Machine-learning estimates for possibly hypothetical materials (not first-principles results)

When Pb2TlOF6 [C2/c] is calculated with ML-r2SCAN+U, the elastic constant (C44) is 17.4 GPa.